Approximate values from a learned model for possibly hypothetical materials (not first-principles results):

ML-DFT-r2SCAN run on bismuth sesquioxide (001) [Pbcn, #60], from the bulk band edges finished: ionization energy = 5.33 eV
ML-DFT-r2SCAN run on La2HfO5 [Pnma], (210) surface, from the bulk band edges finished: ionization energy = 6.12 eV
ML-DFT-r2SCAN run on Sr₂Pr₂O₅ (0001) [R3̄m, #166], from the bulk band edges (remark: 4f levels left out) finished: ionization energy = 5.55 eV
ML-DFT-HSE06 run on Cd₇HgSe₇S (0001) [P3₁, #144], from the bulk band edges finished: ionization energy = 6.26 eV
ML-DFT-HSE06 run on KBF4 [Pnma], (001) surface, from the bulk band edges finished: ionization energy = 10.59 eV
ML-r2SCAN+U run on Co₃O₇ (001) [C2/c, #15], from the bulk band edges finished: ionization energy = 7.51 eV
ML-DFT-r2SCAN run on BaInReO₆ (21̄1̄3) [P3̄1c, #163], from the bulk band edges finished: ionization energy = 6.85 eV
ML-DFT-HSE06 run on C₆H₈CdO₄ (111̄) [C2/c, #15], from the bulk band edges finished: ionization energy = 7.18 eV
ML-r2SCAN+U run on V12O29 [P-1], (-211) surface, from the bulk band edges finished: ionization energy = 7.05 eV
ML-DFT-HSE06 run on dipotassium hexafluorostannate (011̄1) [P3̄m1, #164], from the bulk band edges finished: ionization energy = 10.78 eV
ML-DFT-r2SCAN run on Ce₂Cr₇As₂P₆O₃₀ (011) [P222, #16], from the bulk band edges finished: ionization energy = 5.23 eV
ML-DFT-r2SCAN run on Ra₃Cu₂Sc₂O₅S₂ (105) [I4/mmm, #139], from the bulk band edges finished: ionization energy = 3.05 eV
ML-r2SCAN+rVV10 run on GaSbS4 [P2/m], (001) surface, from the bulk band edges finished: ionization energy = 6.56 eV
ML-DFT-r2SCAN run on Ta3SbP2O15 [P4/n], (101) surface, from the bulk band edges finished: ionization energy = 8.60 eV
ML-DFT-HSE06 run on Na2CuAs2O4F6·2H2O [P21/c], (21-1) surface, from the bulk band edges finished: ionization energy = 8.54 eV
ML-r2SCAN+U run on CuGaO2 [P63/mmc], (0001) surface, from the bulk band edges finished: ionization energy = 4.72 eV
ML-DFT-HSE06 run on SrYAgSe₃ (001) [Cmcm, #63], from the bulk band edges finished: ionization energy = 5.34 eV
ML-DFT-r2SCAN run on Mg2V2O7 [P-1], (1-11) surface, from the bulk band edges finished: ionization energy = 8.20 eV
ML-DFT-r2SCAN run on Sr2BiInSe5 [Cmc21], (110) surface, from the bulk band edges finished: ionization energy = 5.44 eV
ML-DFT-r2SCAN run on Sr₃Sn₃Sb₂P₄O₂₄ (011) [P1̄, #2], from the bulk band edges finished: ionization energy = 7.81 eV
ML-DFT-HSE06 run on Mg₂Fe(PO₄)₂·4H₂O (102) [P2₁/c, #14], from the bulk band edges finished: ionization energy = 5.62 eV
ML-r2SCAN+rVV10 run on Ra₈SiBi₂O₇ (201) [P2/m, #10], from the bulk band edges finished: ionization energy = 2.36 eV
ML-r2SCAN+U run on Se₉O₁₀ (11̄0) [P1̄, #2], from the bulk band edges finished: ionization energy = 6.07 eV
ML-DFT-r2SCAN run on Li₂HfAs₂ (0001) [P3̄m1, #164], from the bulk band edges finished: ionization energy = 2.76 eV